Machine-learning estimates, not calculations

Compound & Functional & Remark & Work of separation [J/m²] \\
\hline
Y$_{2}$C(0001) on top of Ta$_{2}$GaC(0001) & surrogate r2SCAN+rVV10 & - & 3.22 \\
Sr(0001) on top of MgTi$_{2}$O$_{5}$(001) & surrogate r2SCAN+rVV10 & this method failed a lab check: work of separation & 1.67 \\